Rough figures, taken from calculations and perturbed at random

At the approximate r2SCAN level, nitrogen interstitial migration in ordered ferroelectric Hf0.5Zr0.5O2 (charge state +3) shows a migration barrier (along [1 -1 0]) of 1.2 eV.

According to approximate HSE06, sodium interstitial migration in ordered zinc-blende Si0.5Ge0.5 (charge state +1) has a migration barrier (in all three dimensions) of 1.18 eV.

According to approximate HSE06, germanium interstitial migration in wurtzite AlN (charge state 0) has a migration barrier (within the (0 0 1) plane) of 1.42 eV.

According to approximate r2SCAN, molybdenum interstitial migration in bixbyite In2O3 (charge state +3, unpaired electrons: 3) (remark: At the lowest form or the saddle a carrier is only weakly bound, and spreads over much of the supercell) has a migration barrier (in all three dimensions) of 2.51 eV.

According to approximate r2SCAN, migration of the Ti_B–V_B pair in zinc-blende BAs (charge state -2) (remark: In r2SCAN, at the lowest form, the triplet lies only +0.22 eV from the closed shell before it relaxes, and it has a path only in the smaller cell) has a migration barrier (in all three dimensions) of 4.02 eV.

At the approximate HSE06 level, ruthenium interstitial migration in polar orthorhombic HfO2 (charge state +1, unpaired electrons: 1) shows a migration barrier (along [0 0 1]) of 2.21 eV.

According to approximate HSE06, tantalum interstitial migration in wurtzite BeO (charge state +5) (remark: r2SCAN's barrier changed by +0.32 eV from the smaller supercell to the larger, so it may not be converged in the cell's size; In r2SCAN another form that isn't compact lies up to 0.2 eV below the one that the barrier counts from) has a migration barrier (within the (0 0 1) plane) of 2.42 eV.

According to approximate HSE06, magnesium interstitial migration in zircon-type HfSiO4 (charge state +2) has a migration barrier (along [0 0 1]) of 0.13 eV.

According to approximate r2SCAN, zinc interstitial migration in bulk 2H-WSe2 (charge state +2) has a migration barrier (within the (0 0 1) plane) of 0.79 eV.

At the approximate HSE06 level, chlorine interstitial migration in zinc-blende ZnTe (charge state -1) shows a migration barrier (in all three dimensions) of 0.67 eV.

At the approximate r2SCAN level, Co migration by the interstitial mechanism in Si2N2O in Cmc21 (orthorhombic, charge 0, unpaired electrons: 1) shows a migration barrier (along [0 0 1]) of 0.99 eV.

At the approximate r2SCAN level, migration of the Cu_Ti–V_Ti pair in rock-salt TiN shows a migration barrier (in all three dimensions) of 3.03 eV.

At the approximate r2SCAN level, helium interstitial migration in bcc Mo shows a migration barrier (in all three dimensions) of 0.19 eV.

At the approximate HSE06 level, germanium interstitial migration in β-Ga2O3 (charge state +2) shows a migration barrier (along [0 1 0]) of 0.8 eV.

According to approximate r2SCAN, Ta migration by the interstitial mechanism in GaAs in F-43m (zinc-blende, charge +2, unpaired electrons: 3) (remark: If the spin changes on the way, to 1 unpaired electrons, the barrier in r2SCAN could be as low as 1.73 eV) has a migration barrier (in all three dimensions) of 1.6 eV.

According to approximate HSE06, ruthenium interstitial migration in zinc-blende BN (charge state +1, unpaired electrons: 1) has a migration barrier (in all three dimensions) of 1.83 eV.